Estimated by a model fitted to DFT

Crystal  Case  Method  Binding energy E_b (positive = bound) for (Hf_O–Vac_O)⁶⁺ from Hf_O⁴⁺ + Vac_O²⁺ [eV]
ferroelectric orthorhombic HfO₂  complex formed by a vacant O site and a Hf-on-O antisite (VO–HfO)  ML-predicted HSE06  -0.16